Estimated by a model fitted to DFT

| compound | symmetry | case | method | remark | result |
|---|---|---|---|---|---|
| monoclinic zirconium(IV) oxide | P2$_1$/c, monoclinic | substitutional W impurity at the Zr site next to an interstitial F atom | estimated HSE06 | shallow levels aren't counted | acceptor level (0/-1) above E$_v$ 3.81 eV |
| beta-gallium sesquioxide | C2/m, monoclinic | substitutional Mn impurity at the Ga site next to a vacant Ga site | estimated HSE06 | shallow levels aren't counted | transition level (-3/-4) above E$_v$ 3.99 eV |
| B1 magnesium monoxide | - | substitutional Na impurity at the Mg site next to an interstitial Cu atom | surrogate HSE06 | shallow levels aren't counted | donor level (+1/0) above E$_v$ 2.9 eV |
| monoclinic hafnium(IV) oxide | P2$_1$/c, monoclinic | substitutional Mo impurity at the Hf site next to an interstitial Cu atom | ML-HSE06 | shallow levels aren't counted | triple donor level (+3/+2) above E$_v$ 2.37 eV |
| Si2N2O | Cmc21 | Nb on Si's site next to interstitial F | surrogate HSE06 | shallow levels aren't counted | donor level (+1/0) above E$_v$ 0.23 eV |
| alpha-beryllium monoxide | - | substitutional La impurity at the Be site next to a vacant Be site | estimated HSE06 | shallow levels aren't counted | donor level (+1/0) above E$_v$ 1.79 eV |
| 2H-moly disulfide | P6$_3$/mmc, hexagonal | interstitial H atom next to an interstitial O atom | ML-HSE06 | shallow levels aren't counted | acceptor level (0/-1) above E$_v$ 1.22 eV |
| zinc-blende gallium monoarsenide | F$\bar{4}$3m, cubic | substitutional K impurity at the Ga site next to an interstitial Li atom | ML-HSE06 | shallow levels aren't counted | donor level (+1/0) above E$_v$ 0.21 eV |